Estimates, from a fitted model

# ML-estimated characteristic Debye temperature [kelvins]; ML-estimated Young's modulus [GPa]; ML-estimated thermal conductivity [W/mK]
NaB6F6 | 351 30.4 2.47
LaTi4CuP4 | 473 185 7.3
CrDyB4 | 811 443 13.0
GaCd | 175 35.7 66
BiMgRb | 187 33.0 2.57
Cd4As6Pd7 | 206 82 15.2
Ca2Mn2As2CuO2 | 281 106 2.37
TlBaAs | 166 48.9 0.94
Nb0.3Mo0.7B2 | 743 478 51
Rh2Ta | 315 256 11.3
Mg0.14Sb0.86 | 199 53 11.8
Cu2Zr4O | 281 150 4.59
Zn2Na3SbO6 | 477 136 2.68
C2MnDy | 496 234 7.7
YCr6Si6 | 652 275 5.6
Cr3Si2 | 671 291 5.8